Within ML-r2SCAN+rVV10, an InF3(10-14)/GaS(0001) junction is found to have a shortest distance across the interface of 2.82 Å.

a Sm2O2S(0001)/LiCoO2(0001) junction was studied in ML-r2SCAN+rVV10, where its shortest distance across the interface equals 1.88 Å.

P3121 GaPO4(0001) on I-42d SiO2(101) was studied in ML-r2SCAN+rVV10, where its shortest distance across the interface equals 1.64 Å.

a ZnO(11-20)/Ti3B4(001) junction was studied in ML-r2SCAN+rVV10, where its shortest distance across the interface equals 1.92 Å.

a MgSe(100)/MnAs(10-10) junction was studied in ML-r2SCAN+rVV10, where its shortest distance across the interface equals 2.71 Å.

a RbLaS2(10-14)/MgV2O6(10-1) junction, lattice match 4 was studied in ML-r2SCAN+rVV10, where its shortest distance across the interface equals 2.38 Å.

a V2AlC(10-10)/In2O3(110) junction was studied in ML-r2SCAN+rVV10, where its shortest distance across the interface equals 1.76 Å.

a BaAgP(0001)/hexagonal La(0001) junction was studied in ML-r2SCAN+rVV10, where its shortest distance across the interface equals 3.24 Å.

Pnma La2TiO5(001) on C2/c Bi2Ti4O11(201) was studied in ML-r2SCAN+rVV10, where its shortest distance across the interface equals 1.87 Å.

a MgTi2O5(001)/PdS2(001) junction was studied in ML-r2SCAN+rVV10, where its shortest distance across the interface equals 2.69 Å.

Within ML-r2SCAN+rVV10, an As(0001)/ZnSe(100) junction is found to have a shortest distance across the interface of 2.66 Å.

Within ML-r2SCAN+rVV10, a Ba2ZnN2(110)/Ba2ZnO3(001) junction is found to have a shortest distance across the interface of 2.39 Å.